Approximate values from a learned model for possibly hypothetical materials.

ML-r²SCAN+rVV10 run on La2 Rh1 Si1 (space group Immm) finished: rms Fermi velocity ⟨v_F²⟩^(1/2) = 3.58 ×10⁵ m/s
ML-DFT (r2SCAN) run on Al1 Pd2 Sn1 (space group Amm2) finished: ρ_calc = 8.65 g cm⁻³